According to ML-r2SCAN, CaHfZnO4 in #91 (temperature: 300) has a mean κ_lat at 300 K with no phonon–isotope scattering (r2SCAN phonon BTE) of 4.8 W/(m·K). At the ML-r2SCAN+rVV10 level, YF3 (101) (Pnma) on a SrTiO3 (110) (Pm-3m) substrate (remark: this method failed a lab check) shows an interface separation energy of 1.47 J/m². According to ML-HSE06, the (010) surface of AlTaO4 in C2/m (from the bulk band edges) has a valence band maximum below the vacuum level of 8.29 eV. According to ML-r2SCAN, Li6Mg20Al3 in #164 has a rigidity modulus of 24.1 GPa.